Machine-learning estimates, not calculations

## C2/m NbTe2(20-1) on Pmc21 AlGaN2(100) [wurtzite (11-20)]
surrogate r²SCAN+rVV10 results
remark: this method failed a lab check: work of separation
work of separation W_sep: 0.39 J m-2

## Ta4AlC3(0001) on top of HfW2(100)
surrogate r²SCAN+rVV10 results
work of separation W_sep: 4.88 J m-2

## P63/mmc Ti(10-11) on I4/mcm Nb5Ge3(110)
surrogate r²SCAN+rVV10 results
work of separation W_sep: 4.41 J m-2

## Hf3Ge2(100) on top of LaH2(110)
surrogate r²SCAN+rVV10 results
work of separation W_sep: 1.72 J m-2

## Pd(100) on top of NiMnSb(110)
surrogate r²SCAN+rVV10 results
work of separation W_sep: 3.61 J m-2

## P213 PdGa(100) on Fm-3m PrH2(111)
surrogate r²SCAN+rVV10 results
work of separation W_sep: 1.76 J m-2

## Ce(111) on ZrO2(101) (tetragonal zirconia structure)
surrogate r²SCAN+rVV10 results
remark: this method failed a lab check: a work of adhesion's change between two substrates
work of separation W_sep: 1.72 J m-2

## R-3c Ni3C(01-12) on C2/m Gd3BiO3(001)
surrogate r²SCAN+rVV10 results
remark: this method failed a lab check: work of separation
work of separation W_sep: 1.97 J m-2

## Au(111) on ZnAl2O4(001) (spinel structure)
surrogate r²SCAN+rVV10 results
remark: this method failed a lab check: a work of adhesion's change between two substrates
work of separation W_sep: 0.78 J m-2

## YSi(001) on top of WN(0001)
surrogate r²SCAN+rVV10 results
work of separation W_sep: 3.69 J m-2

## MgPd(110) on top of CsN3(112)
surrogate r²SCAN+rVV10 results
remark: this method failed a lab check: work of separation
work of separation W_sep: 0.71 J m-2

## CuAl2(110) on top of Cu2O(110)
surrogate r²SCAN+rVV10 results
remark: this method failed a lab check: work of separation
work of separation W_sep: 2.21 J m-2

## GaGeTe(0001) on top of Ba2ZrS4(001)
surrogate r²SCAN+rVV10 results
work of separation W_sep: 0.28 J m-2

## Co2MnGa(100) on top of WSe2(0001)
surrogate r²SCAN+rVV10 results
remark: this method failed a lab check: work of separation
work of separation W_sep: 1.19 J m-2

## P-62m Pd2Si(10-10) on Im-3m Li(110)
surrogate r²SCAN+rVV10 results
work of separation W_sep: 2.35 J m-2

## Sn(100) on top of ScAs(100)
surrogate r²SCAN+rVV10 results
work of separation W_sep: 0.85 J m-2

## YPd3(111) on top of Na(100)
surrogate r²SCAN+rVV10 results
work of separation W_sep: 1.34 J m-2

## Fm-3m ScAs(100) on I4/mmm TiAl3(001)
surrogate r²SCAN+rVV10 results
work of separation W_sep: 2.51 J m-2

## P6/mmm LaZn5(0001) on P42/mnm TiO2(101)
surrogate r²SCAN+rVV10 results
remark: this method failed a lab check: work of separation
work of separation W_sep: 1.55 J m-2

## Pm-3m TiIr3(110) on P-3m1 BaMg2P2(0001)
surrogate r²SCAN+rVV10 results
remark: this method failed a lab check: work of separation
work of separation W_sep: 3.15 J m-2

## MoGe2(100) on top of BaI2(001)
surrogate r²SCAN+rVV10 results
remark: this method failed a lab check: work of separation
work of separation W_sep: 0.64 J m-2

## C2221 Y3TaO7(110) on R-3 YI3(0001)
surrogate r²SCAN+rVV10 results
work of separation W_sep: 0.33 J m-2

## FeNi3(110) on top of trigonal GeO2(10-11)
surrogate r²SCAN+rVV10 results
remark: this method failed a lab check: work of separation
work of separation W_sep: 1.99 J m-2

## NbIr3(111) on top of Ti2N(210)
surrogate r²SCAN+rVV10 results
work of separation W_sep: 4.68 J m-2

## NdGa2(0001) on top of LiPd(0001)
surrogate r²SCAN+rVV10 results
work of separation W_sep: 3.15 J m-2

## TiB2(10-12) on top of FeNi(101)
surrogate r²SCAN+rVV10 results
work of separation W_sep: 4.39 J m-2

## TiAl3(001) on top of Ir(111)
surrogate r²SCAN+rVV10 results
work of separation W_sep: 5.32 J m-2

## AgAlSe2(101) on top of TmNiSb(100)
surrogate r²SCAN+rVV10 results
work of separation W_sep: 1.41 J m-2

## R-3m Sr2NBr(10-11) on R-3m KLaO2(10-14)
surrogate r²SCAN+rVV10 results
work of separation W_sep: 0.4 J m-2

## Pm-3m PrHg(100) on P63mc Ru7B3(0001)
surrogate r²SCAN+rVV10 results
work of separation W_sep: 4.2 J m-2

## Zr2Ni(110) on top of NiSb2(101)
surrogate r²SCAN+rVV10 results
work of separation W_sep: 2.95 J m-2

## Pm-3m LaZn(100) on F-43m ScPtSb(110)
surrogate r²SCAN+rVV10 results
remark: this method failed a lab check: work of separation
work of separation W_sep: 2.31 J m-2